Properties predicted by machine learning for known or invented materials:

ML-r2SCAN+rVV10 predicts that La4S2SbSi (10-1) (space group P2/m) has a surface energy γ of 0.73 J m⁻².
ML-r2SCAN+rVV10 gives H24C25BrN3 (space group P-1) (remark: without LO-TO splitting) a highest phonon wavenumber at q = 0 (without LO–TO splitting) of 3324 cm⁻¹.
ML-r2SCAN predicts that Si2Te3Se (space group P-3m1) has a bulk modulus B of 24.1 GPa.
ML-r2SCAN+rVV10 gives amorphous Si81B9Ca6Zr4 oxynitride with 71% N (remark: a learned potential made the glass) a modulus of elasticity in tension of 178 GPa.
ML-r2SCAN predicts that C6H6N4O3Pb (100) (space group P21/c) (from the bulk band edges) has a valence band maximum below the vacuum level of 5.92 eV.
ML-r2SCAN predicts that a neutral F vacancy in Na3MoO4F (space group Pnma) (F-rich) has a formation energy E_f of 5.89 eV.
ML-r2SCAN+rVV10 with HSE06 band edges gives 1L WSe2 in contact with Hf(0001) (remark: this method failed a lab check) a φ_Bn of 0.71 eV.
ML-r2SCAN+U gives Cl3Cr2H3O3 (space group Cm) (remark: without LO-TO splitting) a highest phonon wavenumber at q = 0 (without LO–TO splitting) of 3683 cm⁻¹.
ML-r2SCAN+rVV10 with HSE06 band edges predicts that a ScRh3(100)/LaCuO2(01-12) stack (remark: this method failed a lab check) has a φ_Bn of 1.47 eV.
ML-r2SCAN gives HoScPd2 intermetallic (space group Fm-3m) a shear modulus of 34.7 GPa.
ML-r2SCAN+rVV10 predicts that 1L GaS in contact with Cu(110) has an unrelaxed W_sep of 0.75 J m⁻².
ML-r2SCAN gives Br2Cu3O4Sr2 (space group I4/mmm) (at a temperature of 300 K) a monoisotopic lattice thermal conductivity of 3.6 W/(m K).